Machine-learning estimates for possibly hypothetical materials:

PtAu2Sc4 (Cmmm) by ML-r²SCAN+rVV10 → ε2 at 3 eV excluding the intraband (Drude) term 7.12